A fitted model's guesses for real and hypothetical materials (not calculations).

Calculations on Rb5BaSmZnSb4 (I-42m, #121) with ML-HSE06 (remark: 4f levels left out) yield a predicted E_gap of 1.48 eV. With ML-r2SCAN, we obtain for the (100) facet of Na3BP2O8 (C2/c, #15) an ionization potential (IP) of 5.96 eV. Calculations on the Ge0.65625Si0.34375–AlSb0.4375As0.5625 heterointerface, coherently strained to (110)-oriented Si0.03Ge0.97 with ML-HSE06+SOC (remark: this method failed a lab check) yield a conduction band offset of AlAs0.5625Sb0.4375 with respect to Si0.34375Ge0.65625 of -0.20 eV. With ML-HSE06, we obtain for Ca4CeN4 (C2/m, #12) a predicted E_gap of 1.42 eV. With ML-r2SCAN, we obtain for Gd6Zn4Cd2O15 (P2_13, #198) a predicted E_gap of 2.28 eV. Calculations on melilite-type Ca2BeSi2O7 with ML-r2SCAN yield a static relative permittivity of 9.1. With ML-r2SCAN, we obtain for ZrRuO4 (I4_1md, #109) a r2SCAN high-frequency relative permittivity of 8.8. Calculations on PaCu3S4 (Pmn2_1, #31) with ML-r2SCAN yield a bulk modulus B of 80 GPa. With ML-r2SCAN, we obtain for the (11-20) facet of Y6RuBi2 (P-62m, #189) a H adsorption energy (r2SCAN) of -1.20 eV. With ML-r2SCAN+rVV10 with HSE06 band edges, we obtain for the PdBi2/single-layer PtS2 contact (remark: this method failed a lab check) a barrier height ΦBn of 0.61 eV. With ML-r2SCAN, we obtain for Na2K2RuO4 (P1, #1) a mh* of 27.5 m_e. Calculations on a Li substitutional on Zn in ZnSiAs2 (I-42d, #122) with ML-HSE06 (remark: further charges may be stable) yield an acceptor ionization energy (−/0) of 0.03 eV.